Machine-learning estimates, not calculations

Compound, Method, Remark, Result
TaMoN(001) (P4/nmm) on top of CsAu(100) (Pm-3m), ML-r2SCAN+rVV10, this method failed a lab check: work of separation, work of separation (WoS) 0.9 J/m²
LaRh(001) (Cmcm) on top of ZrOS(110) (P2_13), ML-r2SCAN+rVV10, this method failed a lab check: work of separation, work of separation (WoS) 2.21 J/m²
rock salt-structured ZrC(110) covered by V(110), ML-r2SCAN+rVV10, "this method has passed no lab check, and failed one on pairs that react", interfacial cleavage energy 4.99 J/m²
Co(100) (Fm-3m) on top of ThCl4(100) (I4_1/amd), ML-r2SCAN+rVV10, this method failed a lab check: work of separation, work of separation (WoS) 0.44 J/m²
I4/mcm Hf2Ge(101) on P-6m2 TaN(10-10), ML-r2SCAN+rVV10, -, work of separation (WoS) 2.34 J/m²
TiAl-terminated antiperovskite-structured Ti3AlN(111) covered by Sr(111), ML-r2SCAN+rVV10, "this method has passed no lab check, and failed one on pairs that react", interfacial cleavage energy 1.71 J/m²
Ca2Nb2O7(110) (Fd-3m) on top of ScNbO4(110) (P2/c), ML-r2SCAN+rVV10, -, work of separation (WoS) 1.13 J/m²
Fm-3m Au(110) on P63/mmc BaAgP(10-10), ML-r2SCAN+rVV10, this method failed a lab check: work of separation, work of separation (WoS) 1.75 J/m²
S-terminated 211 MAX-structured Ti2SC(0001) covered by TiN(001), ML-r2SCAN+rVV10, "this method has passed no lab check, and failed one on pairs that react", interfacial cleavage energy 1.58 J/m²
Ta2N(10-10) (P-31m) on top of Ni3B(011) (Pnma), ML-r2SCAN+rVV10, -, work of separation (WoS) 4.54 J/m²
Pd2Ge(10-10) (P-62m) on top of TaB(001) (Cmcm), ML-r2SCAN+rVV10, -, work of separation (WoS) 3.94 J/m²
PtSb(10-11) (P6_3/mmc) on top of YSi2(001) (I4_1/amd), ML-r2SCAN+rVV10, -, work of separation (WoS) 2.64 J/m²
TiTc(100) (Pm-3m) on top of CrSi2(10-10) (P6_222), ML-r2SCAN+rVV10, this method failed a lab check: work of separation, work of separation (WoS) 6.19 J/m²
Ni2In3(01-11) (P-3m1) on top of K(111) (Im-3m), ML-r2SCAN+rVV10, -, work of separation (WoS) 0.96 J/m²
LaRh(010) (Cmcm) on top of Pt2Ge3(100) (Pnma), ML-r2SCAN+rVV10, -, work of separation (WoS) 2.47 J/m²
Mg(0001) on KCl(001) (rock salt structure), ML-r2SCAN+rVV10, this method failed a lab check: a work of adhesion's change between two substrates, interfacial cleavage energy 0.2 J/m²
I-4 Zr3Te(100) on I4/mmm TiAl3(001), ML-r2SCAN+rVV10, -, work of separation (WoS) 2.66 J/m²
TiC(100) (Fm-3m) on top of W(100) (Pm-3n), ML-r2SCAN+rVV10, -, work of separation (WoS) 4.49 J/m²
ScPd3(100) (Pm-3m) on top of MoB(001) (I4_1/amd), ML-r2SCAN+rVV10, -, work of separation (WoS) 3.82 J/m²
P4/mmm CuAu(110) on R-3m Bi(01-12), ML-r2SCAN+rVV10, -, work of separation (WoS) 1.57 J/m²
LaZn5(0001) (P6/mmm) on top of Rb2Se(111) (Fm-3m), ML-r2SCAN+rVV10, this method failed a lab check: work of separation, work of separation (WoS) 0.71 J/m²
Ni2Si(101) (Pnma) on top of Mo2B(101) (I4/mcm), ML-r2SCAN+rVV10, -, work of separation (WoS) 4.77 J/m²
LaSeF(10-12) (P6_3/mmc) on top of Ca3PN(110) (Pm-3m), ML-r2SCAN+rVV10, -, work of separation (WoS) 1.36 J/m²
CuGaO2(11-20) (R-3m) on top of MgAl2C2(0001) (P-3m1), ML-r2SCAN+rVV10, -, work of separation (WoS) 1.8 J/m²